Properties predicted by machine learning for real and hypothetical materials

When monoclinic Bi$_{2}$MgS$_{4}$ (C2/m, no. 12) (temperature: 300) is calculated with ML-DFT (r2SCAN), the r2SCAN-BTE orientationally averaged lattice thermal conductivity at 300 K in the isotopically pure limit is 1.9 W/mK.